Estimates for ideal, clean interfaces

With surrogate r2SCAN+rVV10, we obtain for I4/mcm AgAuF4(112) on R-3m RbLuS2(0001) a work of interfacial separation of 0.7 J m-2.
Calculations on KMgF3 (100)/ZnGa2Se4 (001) with surrogate r2SCAN+rVV10 yield a work of interfacial separation of 0.5 J m-2.
Calculations on Mo2N (101)/TiSi (110) with surrogate r2SCAN+rVV10 yield a work of interfacial separation of 4.4 J m-2.
With surrogate r2SCAN+rVV10, we obtain for Rh2P (110)/CaCN2 (11-20) (remark: this method failed a lab check: work of separation) a work of interfacial separation of 0.9 J m-2.
With surrogate r2SCAN+rVV10, we obtain for PbS (100)/Ca2Ge (100) a work of interfacial separation of 1 J m-2.
Calculations on V3B4 (110)/NbO (100) with surrogate r2SCAN+rVV10 yield a work of interfacial separation of 5 J m-2.
With surrogate r2SCAN+rVV10, we obtain for Pm-3m LaAlO3(110) on P21/c LaTaO4(001) a work of interfacial separation of 2 J m-2.
Calculations on P-3m1 Ni2In3(0001) on Cmcm ZrSi(001) with surrogate r2SCAN+rVV10 yield a work of interfacial separation of 2 J m-2.
With surrogate r2SCAN+rVV10, we obtain for Bi2Ru2O7 (100)/CoSi (100) a work of interfacial separation of 1.9 J m-2.
With surrogate r2SCAN+rVV10, we obtain for Pa (110)/MnGa (001) a work of interfacial separation of 3.8 J m-2.
With surrogate r2SCAN+rVV10, we obtain for I4/mmm TiAl3(001) on Pm-3m TmAu(110) a work of interfacial separation of 2.6 J m-2.
Calculations on C2/m CuAl(11-2) on P4/nmm LaOBr(001) with surrogate r2SCAN+rVV10 (remark: this method failed a lab check: work of separation) yield a work of interfacial separation of 0.3 J m-2.
With surrogate r2SCAN+rVV10, we obtain for Bi2SiO5 (100)/MgAs4 (101) a work of interfacial separation of 1.1 J m-2.
With surrogate r2SCAN+rVV10, we obtain for Fm-3m Yb(100) on Cmcm HfGe2(021) a work of interfacial separation of 2.3 J m-2.
Calculations on Fm-3m TaN(100) on P63/mmc MnSb(10-10) with surrogate r2SCAN+rVV10 yield a work of interfacial separation of 1.2 J m-2.
Calculations on I222 Ag2BaSnSe4(010) on F-43m GaAs(111)B with surrogate r2SCAN+rVV10 yield a work of interfacial separation of 0.6 J m-2.
With surrogate r2SCAN+rVV10, we obtain for Lu (0001)/ThN (100) a work of interfacial separation of 2.2 J m-2.
With surrogate r2SCAN+rVV10, we obtain for AuZn (100)/Ti5Si4 (101) a work of interfacial separation of 3 J m-2.
Calculations on Co2Al9 (101)/Ho (0001) with surrogate r2SCAN+rVV10 yield a work of interfacial separation of 3.2 J m-2.
With surrogate r2SCAN+rVV10, we obtain for NiSi (011)/MgAg (111) a work of interfacial separation of 2.4 J m-2.
Calculations on ScAl3C3 (10-10)/Si (111) with surrogate r2SCAN+rVV10 yield a work of interfacial separation of 1.5 J m-2.
Calculations on Cr (110)/MgGeP2 (100) with surrogate r2SCAN+rVV10 (remark: this method failed a lab check: work of separation) yield a work of interfacial separation of 2.5 J m-2.
With surrogate r2SCAN+rVV10, we obtain for Li3NbO4 (100)/La2TiO5 (100) a work of interfacial separation of 1 J m-2.
With surrogate r2SCAN+rVV10, we obtain for Ta (100)/Li2O (111) (remark: this method failed a lab check: work of separation) a work of interfacial separation of 1.1 J m-2.